Estimated by a model fitted to DFT

Cu$_2$SnS$_3$(010) covered by InGaP$_2$(112) [zincblende (110)] was studied in ML-estimated r2SCAN+rVV10, where its interfacial work of separation equals 1.6 J/m^2. Fe$_3$Al$_2$Si$_4$(010) covered by Zr$_2$Se(110) was studied in ML-estimated r2SCAN+rVV10, where its interfacial work of separation equals 3.5 J/m^2. Ca$_2$V$_2$O$_7$(100) covered by MgAu(111) was studied in ML-estimated r2SCAN+rVV10 (remark: this method failed a lab check: work of separation), where its interfacial work of separation equals 1.3 J/m^2. YNiSb(110) covered by DyNiSb(110) was studied in ML-estimated r2SCAN+rVV10, where its interfacial work of separation equals 2.8 J/m^2.